Within ML-r2SCAN+rVV10, MgV2O6(001)/CaCd2P2(0001) (remark: this method failed a lab check) is found to have an interfacial work of separation of 0.6 J m-2.